crystal & symmetry & method & result \\
\hline
WCaNF$_5$ & P2$_1$, No. 4 & ML-hybrid DFT (HSE06) & high-frequency dielectric constant ε$_∞$ 2.42 \\
Ba3GaN3 & P63/m & ML-HSE06, on the structure from r2SCAN & ion-clamped dielectric constant from the HSE06 hybrid functional 5.97 \\
MoBaS$_4$ & P$\bar{4}$2m, No. 111 & ML-DFT (r2SCAN) & optical dielectric constant calculated with r2SCAN 5.37 \\
SnMn$_2$SO$_8$ & Cmmm, No. 65 & ML-hybrid DFT (HSE06) & high-frequency dielectric constant ε$_∞$ 4.96 \\
Cu$_2$NaAsS$_4$ & I$\bar{4}$2m, No. 121 & ML-DFT (r2SCAN) & optical dielectric constant calculated with r2SCAN 8.1 \\
Zn$_2$K$_2$O$_3$ & P2$_1$/m, No. 11 & ML-DFT (r2SCAN) & optical dielectric constant calculated with r2SCAN 3.42 \\
ScNaS$_2$ & I222, No. 23 & ML-DFT (r2SCAN) & optical dielectric constant calculated with r2SCAN 5.69 \\
ordered Ba$_{0.25}$Ca$_{0.75}$SbS$_2$Cl & P$\bar{1}$, No. 2 & ML-DFT (r2SCAN) & optical dielectric constant calculated with r2SCAN 5.47 \\
KVO$_5$P & P2$_1$2$_1$2$_1$, No. 19 & ML-r2SCAN+U and HSE06 & high-frequency dielectric constant ε$_∞$ 2.57 \\
TaAuAg$_2$S$_4$ & Pmn2$_1$, No. 31 & ML-PBEsol+U, on the structure from r2SCAN+rVV10 & high-frequency dielectric constant ε$_∞$ 7.68 \\
RbScS$_2$O$_6$ & P6$_3$mc, No. 186 & ML-hybrid DFT (HSE06) & high-frequency dielectric constant ε$_∞$ 2.68 \\
AuSbTe & C2/c, No. 15 & ML-r2SCAN and r2SCAN+rVV10 & high-frequency dielectric constant ε$_∞$ 31.7 \\
Pt$_2$Ga$_2$O$_7$ & P$\bar{1}$, No. 2 & ML-hybrid DFT (HSE06) & high-frequency dielectric constant ε$_∞$ 5.39 \\
LiCaMgGaS4 & Pc & ML-DFT (r2SCAN) & optical dielectric constant calculated with r2SCAN 4.16 \\
GaSbSe & Pbam, No. 55 & ML-r2SCANh & high-frequency dielectric constant ε$_∞$ 8.7 \\
YFeCl5 & C2/c & ML-hybrid DFT (HSE06) & high-frequency dielectric constant ε$_∞$ 3.04 \\